Calculated results with some random noise added

We ran approximate hybrid DFT (HSE06) on S_O-Ti_Hf in monoclinic HfO₂ and found that its pair binding energy for (S_O-Ti_Hf)× from S_O× + Ti_Hf× (positive means attraction) is 0.7 eV.

We ran approximate hybrid DFT (HSE06) on N_B-Hᵢ in h-BN (remark: some electrons of N_B–H_i(-3) may be the host's own; N_B–H_i(-3) may not be converged; the host may rearrange around N_B(-1)) and found that its pair binding energy for (N_B-Hᵢ)′′′ from N_B′ + Hᵢ′ + e⁻ (positive means attraction) is 2.13 eV.

We ran approximate hybrid DFT (HSE06) on N_O-Hᵢ in β-Ga₂O₃ and found that its pair binding energy for (N_O-Hᵢ)••• from N_O•• + Hᵢ• (positive means attraction) is -0.72 eV.

We ran approximate hybrid DFT (HSE06) on Si on Al's site next to Zn on Al's site in wurtzite AlN in P63mc and found that its pair binding energy for (Si_Al-Zn_Al)× from Si_Al• + Zn_Al′ (positive means attraction) is 0.63 eV.

We ran approximate hybrid DFT (HSE06) on Ga on Hf's site next to Si on Hf's site in HfZrO4 in Pc (an ordered alloy) (remark: the host may rearrange around Ga_Hf–Si_Hf(+2); the host may rearrange around Ga_Hf(+1)) and found that its pair binding energy for (Ga_Hf-Si_Hf)•• from Ga_Hf• + Si_Hf• (positive means attraction) is 0.72 eV.

When C_Al-Si_Al in alpha-Al₂O₃ in R3̄c is calculated with approximate hybrid DFT (HSE06), the pair binding energy for (C_Al-Si_Al)× from C_Al′ + Si_Al• (positive means attraction) is 1.08 eV.

We ran approximate hybrid DFT (HSE06) on Al on Si's site next to F on C's site in 4H-SiC in P63mc and found that its pair binding energy for (Al_Si-F_C)× from Al_Si′ + F_C• (positive means attraction) is 1.24 eV.

When B_Si-In_Si in diamond cubic Si in Fd3̄m is calculated with approximate hybrid DFT (HSE06), the pair binding energy for Fermi energy at the valence band edge (positive means attraction) is 0.52 eV.